formula & space group & system & method & ΔE_H (RPBE) [eV] \\
\hline
Ni7Zn6Ge2 & R-3m & (01-15) surface & ML-RPBE & -0.39 \\